Estimated by a model fitted to DFT

Cu2ZnSiTe4(001)/Cu3TaTe4(100) interface by ML-r²SCAN+rVV10 -> work of separation 0.85 J/m²
monoclinic MoO2(010)/hexagonal YSi2(10-10) interface by ML-r²SCAN+rVV10 -> work of separation 1.94 J/m²
Cs(100)/HfB2(10-11) interface by ML-r²SCAN+rVV10 -> work of separation 0.73 J/m²
Pd2Si(10-10)/ZrTe(10-11) interface by ML-r²SCAN+rVV10 -> work of separation 2.68 J/m²